# Machine-learning estimates for real and hypothetical materials

| Formula | Functional | Remark | Formation energy [eV/atom] |
|---|---|---|---|
| amorphous Sb10Se84Te6 | ML-r2SCAN+D3 | a learned potential made the glass | 0.05 |
| amorphous 41.7La2O3–25Y2O3–33.3SiO2 (mol%) | ML-DFT (r2SCAN) | a learned potential made the glass | -3.47 |
| glassy In$_{0.57}$Si$_{0.43}$O$_x$N$_y$ (N/(N+O) = 0.27) | ML-DFT (r2SCAN) | a learned potential made the glass | -1.95 |
| amorphous As20Ga4Se68Te8 | ML-r2SCAN+D3 | a learned potential made the glass | -0.02 |
| amorphous As91Ta9 oxide | ML-DFT (r2SCAN) | a learned potential made the glass | -1.90 |
| amorphous As21Ge25Si8Se46 | ML-r2SCAN+D3 | a learned potential made the glass | -0.12 |
| amorphous Ge0.46Mg0.37Ti0.17O1.206N0.283 | ML-DFT (r2SCAN) | a learned potential made the glass | -2.21 |
| amorphous As56Si8Te36 | ML-r2SCAN+D3 | a learned potential made the glass | 0.09 |
| amorphous Sb22Sn15Se33S30 | ML-r2SCAN+D3 | a learned potential made the glass | -0.22 |
| amorphous Al58Si24Ta18 oxide | ML-DFT (r2SCAN) | a learned potential made the glass | -3.03 |
| amorphous As19Si5Ga67Te9 | ML-r2SCAN+D3 | a learned potential made the glass | -0.31 |
| amorphous Ta0.69Al0.31O1.999N0.128 | ML-DFT (r2SCAN) | a learned potential made the glass | -2.84 |
| amorphous Al0.54Ge0.46O1.014N0.477 | ML-DFT (r2SCAN) | a learned potential made the glass | -2.06 |
| amorphous Ta34La34Si32 oxynitride with 23% N | ML-DFT (r2SCAN) | a learned potential made the glass | -2.76 |
| amorphous As21Ge12Se39S28 | ML-r2SCAN+D3 | a learned potential made the glass | -0.10 |
| amorphous Ge43Sb11Te30Se16 | ML-r2SCAN+D3 | a learned potential made the glass | 0.02 |